Zn3TeO6 (space group R-3, #148), titanium-on-zinc substitution (TiZn)
functional: ML-r2SCAN with HSE06 band edges
remark: further charges may be stable
transition level ε(-1/0) measured from the VBM: 3.55 eV

SnAg2S2Se (space group Cmc2_1, #36), tin vacancy (VSn)
functional: ML-HSE06
remark: further charges may be stable
transition level ε(-1/0) measured from the VBM: 0.65 eV

IrAgNa2F8 (space group P2/m, #10), fluorine vacancy (VF)
functional: ML-r2SCAN with HSE06 band edges
remark: further charges may be stable
transition level ε(-1/0) measured from the VBM: 2.25 eV

Cd2GeSiAs4 (space group I-4, #82), aluminum-on-germanium substitution (AlGe)
functional: ML-HSE06
remark: further charges may be stable
transition level ε(-1/0) measured from the VBM: 0.01 eV

AlGa4Sb5 (space group R3m, #160), magnesium-on-aluminum substitution (MgAl)
functional: ML-DD-RSH-CAM
remark: further charges may be stable
transition level ε(-1/0) measured from the VBM: 0.00 eV

GeS (space group Pnma, #62), gallium-on-germanium substitution (GaGe)
functional: ML-HSE06
remark: further charges may be stable
transition level ε(-1/0) measured from the VBM: 0.63 eV

Ga2O3 (space group R-3c, #167), magnesium-on-gallium substitution (MgGa)
functional: ML-HSE06
remark: further charges may be stable
transition level ε(-1/0) measured from the VBM: 0.64 eV

Ca4TeSe3 (space group R3m), Co on Ca's site
functional: ML-HSE06
remark: further charges may be stable
transition level ε(-1/0) measured from the VBM: 2.53 eV

AlOCl (space group P4/nmm, #129), palladium-on-aluminum substitution (PdAl)
functional: ML-HSE06
remark: further charges may be stable
transition level ε(-1/0) measured from the VBM: 2.93 eV

ZrO2 (space group P2_1/c, #14), aluminum-on-zirconium substitution (AlZr)
functional: ML-HSE06
remark: further charges may be stable
transition level ε(-1/0) measured from the VBM: 0.94 eV

BrOF3 (space group P2_1/c, #14), fluorine self-interstitial (F_i)
functional: ML-r2SCAN+rVV10 with HSE06 band edges
remark: further charges may be stable
transition level ε(-1/0) measured from the VBM: 2.56 eV

MgCaSi2As4 (space group I-4, #82), antisite silicon on the calcium sublattice (SiCa)
functional: ML-HSE06
remark: further charges may be stable
transition level ε(-1/0) measured from the VBM: 1.45 eV

SrB2S4 (space group P2_1/c, #14), arsenic-on-sulfur substitution (AsS)
functional: ML-HSE06
remark: further charges may be stable
transition level ε(-1/0) measured from the VBM: 1.55 eV

Ga6Fe2SiPb3O16 (space group Pc, #7), iron vacancy (VFe)
functional: ML-r2SCAN with HSE06 band edges
remark: further charges may be stable
transition level ε(-1/0) measured from the VBM: 1.65 eV

K2AsTe2 (space group Pnma, #62), carbon-on-tellurium substitution (CTe)
functional: ML-HSE06
remark: further charges may be stable
transition level ε(-1/0) measured from the VBM: 1.17 eV

CaSr4O5 (space group I4/m, #87), phosphorus-on-oxygen substitution (PO)
functional: ML-HSE06
remark: further charges may be stable
transition level ε(-1/0) measured from the VBM: 2.75 eV

GaS (space group P-6m2, #187), nitrogen-on-sulfur substitution (NS)
functional: ML-HSE06
remark: further charges may be stable
transition level ε(-1/0) measured from the VBM: 0.54 eV

CaSi7N10 (space group Pc, #7), nitrogen self-interstitial (N_i)
functional: ML-r2SCAN with HSE06 band edges
remark: further charges may be stable
transition level ε(-1/0) measured from the VBM: 2.60 eV

Sm2Al7ClO13 (space group C2/c), O vacancy
functional: ML-r2SCAN with HSE06 band edges
remark: further charges may be stable; 4f levels left out
transition level ε(-1/0) measured from the VBM: 6.02 eV

CaSrO2 (space group I4_1/amd, #141), lithium-on-strontium substitution (LiSr)
functional: ML-r2SCAN with HSE06 band edges
remark: further charges may be stable
transition level ε(-1/0) measured from the VBM: 0.91 eV

ZrS3 (space group Cmcm, #63), nitrogen-on-sulfur substitution (NS)
functional: ML-r2SCAN+rVV10 with HSE06 band edges
remark: further charges may be stable
transition level ε(-1/0) measured from the VBM: 1.09 eV

C8H16N6O6S2 (space group P-1), O vacancy
functional: ML-r2SCAN with HSE06 band edges
remark: further charges may be stable
transition level ε(-1/0) measured from the VBM: 3.92 eV

ZnSe2 (space group Pnnm, #58), nitrogen-on-selenium substitution (NSe)
functional: ML-HSE06
remark: further charges may be stable
transition level ε(-1/0) measured from the VBM: 0.06 eV

SnZn2Se4 (space group I-4, #82), chromium-on-zinc substitution (CrZn)
functional: ML-r2SCAN+rVV10 with HSE06 band edges
remark: further charges may be stable
transition level ε(-1/0) measured from the VBM: 1.61 eV

ZnNiSi2As4 (space group I-4, #82), nickel vacancy (VNi)
functional: ML-r2SCAN with HSE06 band edges
remark: further charges may be stable
transition level ε(-1/0) measured from the VBM: 0.29 eV

Sn2SrSe4 (space group Pnma, #62), nitrogen-on-selenium substitution (NSe)
functional: ML-HSE06
remark: further charges may be stable
transition level ε(-1/0) measured from the VBM: 0.24 eV

NaLiMnSe2 (space group P3m1), Fe on Li's site
functional: ML-r2SCAN+rVV10 with HSE06 band edges
remark: further charges may be stable
transition level ε(-1/0) measured from the VBM: 2.86 eV

Ga2GeTe (space group I-42d, #122), aluminum-on-germanium substitution (AlGe)
functional: ML-r2SCAN+rVV10 with HSE06 band edges
remark: further charges may be stable
transition level ε(-1/0) measured from the VBM: 0.00 eV

AlGaP3 (space group Pnma), Al vacancy
functional: ML-r2SCAN with HSE06 band edges
remark: further charges may be stable
transition level ε(-1/0) measured from the VBM: 0.30 eV

Mg3TeSe2 (space group Cc), Ho on Mg's site
functional: ML-r2SCAN+rVV10 with HSE06 band edges
remark: further charges may be stable; 4f levels left out
transition level ε(-1/0) measured from the VBM: 3.18 eV

GeC (space group R3m), B on C's site
functional: ML-HSE06
remark: further charges may be stable
transition level ε(-1/0) measured from the VBM: 0.57 eV

MgGa2Se2S2 (space group R-3m), Zn on Ga's site
functional: ML-r2SCAN+rVV10 with HSE06 band edges
remark: further charges may be stable
transition level ε(-1/0) measured from the VBM: 0.68 eV